Predictions of a model fitted to DFT for known or invented materials (not first-principles results).

We ran ML-r²SCAN on the (10-1) surface of CsSr(N3)3 [C2/c] and found that its ionization potential is 5.66 eV. When As as a dilute alloying solute in rhombohedral Bi (bismuth) [R-3m] is calculated with ML-r2SCAN+rVV10, the enthalpy of solution from the pure element is 0.29 eV. When Pt(001) on YF3(001) (β-YF3 structure) is calculated with ML-r2SCAN+rVV10 with HSE06 band edges, the n-type SBH is 5.38 eV. When amorphous In0.7Nd0.3O1.09N0.27 on 4H-SiC is calculated with ML-r2SCAN with hybrid band edges (remark: a learned potential made the glass; this method failed a lab check; 4f levels left out), the conduction-edge offset (In0.7Nd0.3O1.09N0.27 relative to 4H-SiC) is -1.85 eV. When Ti(0001) on SnO2(101) (rutile structure) is calculated with ML-r2SCAN+rVV10 (remark: this method failed a lab check), the ideal work of separation (W_sep) is 5.49 J m-2. When a cerium self-interstitial in rhombohedral CePaO4 [R-3m] (in the growth that favours it most) is calculated with ML-r2SCAN with HSE06 band edges (remark: further charges may be stable), the ΔHf (EF = E_VBM + Eg/2) is 3.33 eV. When the Nb3Ir/H-terminated diamond(001) metal-semiconductor junction is calculated with ML-r2SCAN with HSE06 band edges (remark: this method failed a lab check), the n-type SBH is 4.50 eV. We ran ML-r²SCAN on Sr2Ag3AsO6 [Iba2] and found that its modulus of rigidity is 23.8 GPa. When trigonal YZrONS [P-3m1] is calculated with ML-r²SCAN, the B0 is 151 GPa. When double perovskite YNMO is calculated with ML-r²SCAN, the formation energy is -2.87 eV per atom. When ZrSiS/1L GeS is calculated with ML-r2SCAN+rVV10, the unrelaxed separation energy per unit area is 0.32 J m-2. When a tetragonal FeLu2O4(001) slab [I41/amd] (from the bulk band edges) is calculated with ML-r2SCAN+U, the ionization potential is 4.16 eV. When Sn(100) on Ta2O5(100) is calculated with ML-r2SCAN+rVV10 (remark: this method failed a lab check), the ideal work of separation (W_sep) is 0.46 J m-2. We ran ML-r²SCAN on Y4PtAsS2 [P2/m] and found that its formation energy is -1.86 eV per atom. When amorphous Ti0.6Al0.4O1.1N0.47 deposited on GaN is calculated with ML-r2SCAN with hybrid band edges (remark: a learned potential made the glass; this method failed a lab check), the conduction-edge offset (Ti0.6Al0.4O1.1N0.47 relative to GaN) is 0.53 eV. When tetragonal K2NaLu2(AsO4)3 [I41/acd] is calculated with ML-HSE06, the formation energy is -2.18 eV per atom.